{"formula": "N8NbTi7", "sg": "P63/mmc", "xc": "ML-PBEsol", "formation energy per atom [eV atom⁻¹]": -1.8}
{"formula": "P6/mmm NbAu2(10-10) on Fd-3m Si(111)", "xc": "ML-r²SCAN+rVV10 with HSE06 band edges", "remark": "this method failed a lab check", "electron injection barrier [eV]": 0.5}
{"formula": "Ra3Se4Sr", "sg": "Cmmm", "xc": "ML-r²SCAN and r²SCAN+rVV10", "ε(0)": 13}
{"formula": "Si57C43 glass (at.%, mass density 2.474 g cm⁻³)", "xc": "ML-r²SCAN+rVV10", "remark": "a learned potential made the glass", "formation energy [eV atom⁻¹]": 0.3}
{"formula": "C2/m ZnV2O6(001) on P-4m2 Si3Ge(112) [diamond structure (110)]", "xc": "ML-r²SCAN+rVV10 with HSE06 band edges", "valence band offset (ZnV2O6 relative to Si3Ge) [eV]": -2.7}
{"formula": "Hf3Ti2Si3B", "sg": "C2/m", "xc": "ML-PBEsol", "estimated band gap [eV]": 0.0}
{"formula": "Ca5Sn3", "sg": "P-62m", "xc": "ML-r2SCAN", "unscreened plasma frequency [eV]": 1.2}
{"formula": "non-crystalline Ni39W37B24", "xc": "ML-r2SCAN", "remark": "a learned potential made the glass", "ρ [g cm⁻³]": 13.6}
{"formula": "Si0.55Al0.45O1.521N0.169 glass", "xc": "an ML model of a learned potential", "ρ [g cm⁻³]": 2.6}
{"formula": "2L-PdS2", "xc": "ML-r²SCAN+rVV10", "remark": "this method failed a lab check", "work of separation [J m⁻²]": 0.40}
{"formula": "Ba3Ir3MnO14", "sg": "Cm", "xc": "ML-HSE06", "estimated band gap [eV]": 0.4}
{"formula": "interface between V(110) and MoO3(100) (molybdite structure)", "xc": "ML-r²SCAN+rVV10", "remark": "this method failed a lab check", "work of separation [J m⁻²]": 4.2}